# Neural-network predictions for possibly hypothetical materials (not simulated directly)

When the Au(001)/andalusite-structured Al₂SiO₅(001) interface is calculated with ML-r²SCAN+rVV10 (remark: this method failed a lab check), the ideal work of separation is 0.7 J/m2. When the Al₃Sc(111)/orthorhombic perovskite-structured CaTiO₃(100) interface is calculated with ML-r²SCAN+rVV10 (remark: this method failed a lab check), the ideal work of separation is 1.3 J/m2. We ran ML-r²SCAN+rVV10 on K(110) on TiO2(001) (anatase structure) (remark: this method failed a lab check) and found that its ideal work of separation is 1.1 J/m2. When the Pb(001)/BaO-terminated cubic perovskite-structured BaZrO₃(001) interface is calculated with ML-r²SCAN+rVV10 (remark: this method failed a lab check), the ideal work of separation is 0.4 J/m2. When Cr(110) on HfGeO4(112) (scheelite structure) is calculated with ML-r²SCAN+rVV10 (remark: this method failed a lab check), the ideal work of separation is 2.6 J/m2. We ran ML-r²SCAN+rVV10 on the Sn(100)/CrB-structured YSi(010) interface (remark: this method failed a lab check) and found that its ideal work of separation is 1.6 J/m2. We ran ML-r²SCAN+rVV10 on CuPd(110) on TaN-ended Ta2N(10−11) (ε-Fe2N structure) (remark: this method failed a lab check) and found that its ideal work of separation is 3.0 J/m2. When Pd(111) on CoSi(110) (FeSi structure) is calculated with ML-r²SCAN+rVV10 (remark: this method failed a lab check), the ideal work of separation is 3.9 J/m2. We ran ML-r²SCAN+rVV10 on the Bi(0001)/Hf-terminated orthorhombic perovskite-structured SrHfO₃(010) interface (remark: this method failed a lab check) and found that its ideal work of separation is 0.4 J/m2. When Hf(0001) on PbWO4(101) (scheelite structure) is calculated with ML-r²SCAN+rVV10 (remark: this method failed a lab check), the ideal work of separation is 2.2 J/m2. We ran ML-r²SCAN+rVV10 on the Cu(111)/zircon-structured HfSiO₄(101) interface (remark: this method failed a lab check) and found that its ideal work of separation is 1.1 J/m2. We ran ML-r²SCAN+rVV10 on the Ru(0001)/rhombohedral MoB2-structured MoB₂(101̄4) interface (remark: this method failed a lab check) and found that its ideal work of separation is 4.4 J/m2. We ran ML-r²SCAN+rVV10 on the TiN(001)/rock salt-structured NbN(001) interface (remark: this method failed a lab check) and found that its ideal work of separation is 1.4 J/m2. We ran ML-r²SCAN+rVV10 on the CuZn(110)/B-terminated aluminium diboride-structured ZrB₂(0001) interface (remark: this method failed a lab check) and found that its ideal work of separation is 3.8 J/m2. When Co(0001) on C-ended Ti3AlC(111) (antiperovskite structure) is calculated with ML-r²SCAN+rVV10 (remark: this method failed a lab check), the ideal work of separation is 4.6 J/m2. We ran ML-r²SCAN+rVV10 on the Cu(001)/rutile-structured SnO₂(110) interface (remark: this method failed a lab check) and found that its ideal work of separation is 1.7 J/m2. We ran ML-r²SCAN+rVV10 on AgMg(110) on NaTaO3(001) (orthorhombic perovskite structure) (remark: this method failed a lab check) and found that its ideal work of separation is 1.0 J/m2. When the Tl(0001)/BaO-terminated cubic perovskite-structured BaSnO₃(001) interface is calculated with ML-r²SCAN+rVV10 (remark: this method failed a lab check), the ideal work of separation is 0.5 J/m2. We ran ML-r²SCAN+rVV10 on the Bi(0001)/Si-terminated X1 oxyorthosilicate-structured La₂SiO₅(010) interface (remark: this method failed a lab check) and found that its ideal work of separation is 0.3 J/m2. When the Rh(111)/B-terminated aluminium diboride-structured NbB₂(0001) interface is calculated with ML-r²SCAN+rVV10 (remark: this method failed a lab check), the ideal work of separation is 4.7 J/m2. When the Pd(111)/Sr-terminated orthorhombic perovskite-structured SrHfO₃(101) interface is calculated with ML-r²SCAN+rVV10 (remark: this method failed a lab check), the ideal work of separation is 1.2 J/m2. We ran ML-r²SCAN+rVV10 on the Au(001)/FeB-structured TiB(210) interface (remark: this method failed a lab check) and found that its ideal work of separation is 3.3 J/m2. When RuAl(110) on Sc-ended ScB2(11−21) (aluminium diboride structure) is calculated with ML-r²SCAN+rVV10 (remark: this method failed a lab check), the ideal work of separation is 2.8 J/m2. We ran ML-r²SCAN+rVV10 on the Sn(100)/B-terminated aluminium diboride-structured ScB₂(0001) interface (remark: this method failed a lab check) and found that its ideal work of separation is 2.4 J/m2.